# Predictions of a model fitted to DFT for possibly hypothetical materials

formula	space group	theory	c-axis hole mass m_h,c [mₑ]
LiInCu2Br4	I-42m	ML-r²SCAN+rVV10	2.49
PuMg7Pb14I44Cl	P-1, triclinic	ML-r²SCAN+rVV10	10.4